Machine-learning estimates, not calculations

hexagonal Ru(0001)/cubic RuSi(110) interface; estimated r2SCAN+rVV10 (remark: this method failed a lab check: work of separation); work of separation: 4.47 J/m²
In(101) on ReO3(110) (rhenium trioxide structure); estimated r2SCAN+rVV10 (remark: this method has passed no lab check, and failed one on pairs that react); work of separation: 0.83 J/m²
cubic C(110)/trigonal CaMg₂N₂(0001) interface; estimated r2SCAN+rVV10; work of separation: 1.26 J/m²
C15 ZrW₂(110)/orthorhombic LaFeO₃(100) interface; estimated r2SCAN+rVV10 (remark: this method failed a lab check: work of separation); work of separation: 3.04 J/m²
orthorhombic ScAlN₂(110) [wurtzite (10-10)]/scheelite CaWO₄(112) interface; estimated r2SCAN+rVV10; work of separation: 1.23 J/m²
film of Sn(100) on CaF₂(110); estimated r2SCAN+rVV10 (remark: this method failed a lab check: a work of adhesion's change between two substrates); work of separation: 0.35 J/m²
cubic TbHg(100)/hexagonal NbB₂(101̄1) interface; estimated r2SCAN+rVV10; work of separation: 2.95 J/m²
rhombohedral B₆As(101̄1)/cubic Rb₂S(110) interface; estimated r2SCAN+rVV10; work of separation: 0.89 J/m²
tetragonal LaOF(100)/tetragonal HfO₂(100) interface; estimated r2SCAN+rVV10; work of separation: 1.5 J/m²
P63mc AlN(0001)A on C2/m MnPS3(001); estimated r2SCAN+rVV10; work of separation: 1.11 J/m²
film of Cd(0001) on LaInO₃(001); estimated r2SCAN+rVV10 (remark: this method failed a lab check: a work of adhesion's change between two substrates); work of separation: 0.72 J/m²
cubic LuMg(100)/cubic K₂O(111) interface; estimated r2SCAN+rVV10 (remark: this method failed a lab check: work of separation); work of separation: 1.34 J/m²
tetragonal Ti₅Se₄(110)/trigonal Li₂ZrF₆(101̄0) interface; estimated r2SCAN+rVV10 (remark: this method failed a lab check: work of separation); work of separation: 0.42 J/m²
R-3m RbLaSe2(10-14) on F-43m ZnS(110); estimated r2SCAN+rVV10; work of separation: 0.39 J/m²
film of Zn(0001) on C-ended Ti₃AlC(001); estimated r2SCAN+rVV10 (remark: this method has passed no lab check, and failed one on pairs that react); work of separation: 2.24 J/m²
antifluorite Ir₂P(111)/cubic SrF₂(111) interface; estimated r2SCAN+rVV10 (remark: this method failed a lab check: work of separation); work of separation: 0.49 J/m²